Task: estimate the ML-HSE06 with spin–orbit coupling result for InAs/In0.6875Ga0.3125P on GaAs(001) (remark: this method failed a lab check).
Answer: valence band discontinuity ΔEv (positive if higher in InAs) 0.74 eV

Task: estimate the ML-DFT-HSE06 result for tetragonal Rb2CdSiTe4 (I-42m).
Answer: estimated energy band gap 1.94 eV

Q: What does ML-DFT-r2SCAN give for monoclinic Ti2Mo2C3 (C2/m)?
A: The shear modulus μ is 148 GPa.

Task: estimate the ML-HSE06+D3 result for K7PS2 (Pnma).
Answer: E_form -0.84 eV/atom

Task: estimate the ML-DFT-HSE06 result for monoclinic KMgSbS3 (C2/c).
Answer: clamped-ion dielectric permittivity ε(∞) 4.78

Task: estimate the ML-r2SCAN+rVV10 result for the (010) surface of Sr2GaRhO5 (Cmc21).
Answer: VBM depth below vacuum 4.41 eV

Task: estimate the ML-DFT-r2SCAN result for cubic TlNb6Sb4Te10 (I-43m).
Answer: E_form -0.44 eV/atom

Task: estimate the ML-DFT-r2SCAN result for tetragonal Al2Cd2Ga2Ag2Te8S (P-42m).
Answer: E_form -0.48 eV/atom

Task: estimate the ML-r2SCAN with HSE06 band edges result for the V3Si/4H-SiC(000-1) contact (remark: this method failed a lab check).
Answer: n-type barrier height 1.28 eV

Task: estimate the ML-r2SCAN with HSE06 band edges result for the SrSi/AlSb(001) contact (remark: this method failed a lab check).
Answer: n-type barrier height 0.71 eV

Task: estimate the ML model of a dielectric-dependent hybrid with spin–orbit coupling result for the junction between SrZrO3 and LaAlxSc1−xO3 (x = 0.25), pseudomorphic on SrTiO3(001) (remark: this method failed a lab check).
Answer: valence band discontinuity ΔEv (positive if higher in SrZrO3) -0.53 eV

Task: estimate the ML-DFT-r2SCAN result for monoclinic Zr10FeSnSb6Rh (Pm).
Answer: bulk modulus 114 GPa

Q: What does ML-r2SCAN+rVV10 give for monoclinic La3AlMo7S27 (C2) (remark: without LO-TO splitting)?
A: The highest optical phonon frequency at Γ is 539 cm^-1.

Q: What does ML-DFT-r2SCAN give for amorphous niobium-arsenic-tellurium (26 at.% Nb, 51 at.% As and 23 at.% Te) (remark: a learned potential made the glass)?
A: The static dielectric constant ε0 is 20.6.

Task: estimate the ML-DFT-r2SCAN result for trigonal HfNi2B4 (P31m).
Answer: bulk modulus 247 GPa

Q: What does ML-DFT-PBEsol give for hexagonal ScPt2Sn (P63/mmc)?
A: The shear modulus μ is 58 GPa.